amorphous As79Ta18Al3 oxynitride with 26% N was studied in ML-DFT (r2SCAN) (remark: a learned potential made the glass), where its formation energy equals -1.7 eV/atom.

Within ML-r2SCAN+rVV10, C₁₄H₁₂ClNO (Pc) is found to have a bulk modulus of 12 GPa.